# Neural-network predictions

Compound	Space group	Functional	Remark	Result
SiMo2Se2O12	P-1	ML-r2SCAN	-	hole mass 4.9 m_e
amorphous Y0.81B0.19 (density 2.063 g/cm³)	-	ML-r2SCAN+rVV10	a learned potential made the glass	formation energy 0.04 eV/atom